- Zr₂SiN₄ (Pbam): ML-r2SCAN predicted E_gap 0.2 eV
- Rb₂PaNpSe₆ (Fm3̄m): ML-r2SCAN+rVV10 predicted E_gap 0.1 eV
- CaY₃Ir₈ (R3m): ML-r2SCAN predicted E_gap 0.0 eV
- RhPdSn₆ (C2/m): ML-r2SCAN predicted E_gap 0.0 eV
- Zn₃FeInO₆ (P6₃/mmc): ML-r2SCAN+U predicted E_gap 1.6 eV
- Ba₈Bi₁₅AsS₄₈ (P312): ML-r2SCAN predicted E_gap 1.7 eV
- V3SeS3 (Pmm2): ML-r2SCAN predicted E_gap 0.0 eV
- K2NaAlSb2 (P21): ML-r2SCAN+rVV10 predicted E_gap 1.4 eV
- Ag₂Si₂O₅ (Pbcm): ML-r2SCAN predicted E_gap 1.8 eV
- In₆Ag₂As₅S₆ (P1̄): ML-r2SCAN+rVV10 predicted E_gap 0.0 eV
- KAu8Ga14 (I4mm): ML-r2SCAN+rVV10 predicted E_gap 0.0 eV
- EuNiIO₆ (P312): ML-r2SCAN predicted E_gap 0.1 eV